# Neural-network predictions (not first-principles results)

With ML-DFT (r2SCAN), we obtain for tetragonal HfCo<sub>4</sub>B<sub>4</sub> (space group P4<sub>2</sub>/nmc) a bare conduction-electron plasma energy E<sub>p</sub> of 2.08 eV.
Calculations on orthorhombic Ir<sub>6</sub>Cr<sub>5</sub>Sn (space group Cmmm) with ML-DFT (r2SCAN) yield a bare conduction-electron plasma energy E<sub>p</sub> of 3.24 eV.
Calculations on Ca3Ir4In2 (space group C2/m) with ML-DFT (r2SCAN) yield a bare conduction-electron plasma energy E<sub>p</sub> of 2.87 eV.
With ML-DFT (r2SCAN), we obtain for Zn7Fe3NiAu5 (space group P2/m) a bare conduction-electron plasma energy E<sub>p</sub> of 4.84 eV.